Machine-learning estimates, not calculations

Pnma Sr3SiO(100) on P42/mnm RuIn3(101) / ML-r2SCAN+rVV10 / work per unit area to separate the interface into two free surfaces: 1.7 J m-2
zirconium nitride (001) (rock salt structure) with a zirconium(0001) overlayer / ML-r2SCAN+rVV10 (remark: this method has passed no lab check, and failed one on pairs that react) / reversible work per unit area to separate the interface into two free surfaces: 3 J m-2
palladium sulfide (110)/yttrium fluoride (010) / ML-r2SCAN+rVV10 / work per unit area to separate the interface into two free surfaces: 0.3 J m-2
gold(110)/barium hexafluorostannate (11-20) / ML-r2SCAN+rVV10 (remark: this method failed a lab check: work of separation) / work per unit area to separate the interface into two free surfaces: 0.4 J m-2
YGe(010)/ThRh3(100) / ML-r2SCAN+rVV10 / work per unit area to separate the interface into two free surfaces: 5.4 J m-2
palladium monosilicide (111) (MnP structure) with a rhodium(001) overlayer / ML-r2SCAN+rVV10 (remark: this method has passed no lab check, and failed one on pairs that react) / reversible work per unit area to separate the interface into two free surfaces: 4.4 J m-2
rhodium(100)/KInTe2(110) / ML-r2SCAN+rVV10 (remark: this method failed a lab check: work of separation) / work per unit area to separate the interface into two free surfaces: 2.2 J m-2
Fd-3m LuRh2(111) on F-43m YNiSb(110) / ML-r2SCAN+rVV10 (remark: this method failed a lab check: work of separation) / work per unit area to separate the interface into two free surfaces: 2.9 J m-2
C2/m Ni3Sn4(20-1) on P63/mcm Sc5Si3(0001) / ML-r2SCAN+rVV10 / work per unit area to separate the interface into two free surfaces: 2.9 J m-2
molybdenum(100)/BaAgSb(0001) / ML-r2SCAN+rVV10 (remark: this method failed a lab check: work of separation) / work per unit area to separate the interface into two free surfaces: 1.2 J m-2
Pnma YF3(010) on P4/nmm BaZrN2(001) / ML-r2SCAN+rVV10 / work per unit area to separate the interface into two free surfaces: 0.5 J m-2
Fm-3m PbS(110) on F-43m BN(110) / ML-r2SCAN+rVV10 / work per unit area to separate the interface into two free surfaces: 0.4 J m-2
hafnium disilicide (001)/antimony telluride (0001) / ML-r2SCAN+rVV10 (remark: this method failed a lab check: work of separation) / work per unit area to separate the interface into two free surfaces: 0.7 J m-2
tantalum triselenide (001)/HfPdSn(110) / ML-r2SCAN+rVV10 (remark: this method failed a lab check: work of separation) / work per unit area to separate the interface into two free surfaces: 1.5 J m-2
CoPt(001)/distrontium germanide (001) / ML-r2SCAN+rVV10 (remark: this method failed a lab check: work of separation) / work per unit area to separate the interface into two free surfaces: 2.5 J m-2
P63/mcm Ta5N6(0001) on P21/c La2Si2O7(001) / ML-r2SCAN+rVV10 (remark: this method failed a lab check: work of separation) / work per unit area to separate the interface into two free surfaces: 2.2 J m-2
LaPb3(110)/Ba3As14(010) / ML-r2SCAN+rVV10 (remark: this method failed a lab check: work of separation) / work per unit area to separate the interface into two free surfaces: 0.9 J m-2
chrome carbide (101)/NaScO2(0001) / ML-r2SCAN+rVV10 (remark: this method failed a lab check: work of separation) / work per unit area to separate the interface into two free surfaces: 0.6 J m-2
body-centered cubic tungsten(110)/copper niobium selenide (110) / ML-r2SCAN+rVV10 (remark: this method failed a lab check: work of separation) / work per unit area to separate the interface into two free surfaces: 1.8 J m-2
scandium monogermanide (010)/zinc selenide (110) / ML-r2SCAN+rVV10 (remark: this method failed a lab check: work of separation) / work per unit area to separate the interface into two free surfaces: 1.1 J m-2
pentaniobium trisilicide (110)/zirconium nitride (100) / ML-r2SCAN+rVV10 / work per unit area to separate the interface into two free surfaces: 2.5 J m-2
Fm-3m LuN(100) on C2221 Y3TaO7(010) / ML-r2SCAN+rVV10 / work per unit area to separate the interface into two free surfaces: 0.8 J m-2
Fd-3m YRh2(110) on Fd-3m LaRh2(110) / ML-r2SCAN+rVV10 / work per unit area to separate the interface into two free surfaces: 4.3 J m-2
Ti6Ge5(010)/YRh2(100) / ML-r2SCAN+rVV10 / work per unit area to separate the interface into two free surfaces: 3.6 J m-2
I-4 Ti3Ge(110) on Pnma CoB(001) / ML-r2SCAN+rVV10 / work per unit area to separate the interface into two free surfaces: 4.2 J m-2
Co2MnSi(110)/lanthanum oxyfluoride (001) / ML-r2SCAN+rVV10 (remark: this method failed a lab check: work of separation) / work per unit area to separate the interface into two free surfaces: 0.9 J m-2
lanthanum antimonide (100)/V3Ge(100) / ML-r2SCAN+rVV10 / work per unit area to separate the interface into two free surfaces: 2.5 J m-2
SrNbO3(010)/Ba2NF(10-14) / ML-r2SCAN+rVV10 (remark: this method failed a lab check: work of separation) / work per unit area to separate the interface into two free surfaces: 2.8 J m-2
lithium telluride (111)/lithium peroxide (10-10) / ML-r2SCAN+rVV10 / work per unit area to separate the interface into two free surfaces: 0.5 J m-2
Nb2B3(010)/zinc silicon nitride (010) / ML-r2SCAN+rVV10 (remark: this method failed a lab check: work of separation) / work per unit area to separate the interface into two free surfaces: 2.8 J m-2
monoclinic molybdenum dioxide (10-1)/niobium(110) / ML-r2SCAN+rVV10 / work per unit area to separate the interface into two free surfaces: 3.5 J m-2
TaRu(101)/Zr3O(0001) / ML-r2SCAN+rVV10 / work per unit area to separate the interface into two free surfaces: 4.4 J m-2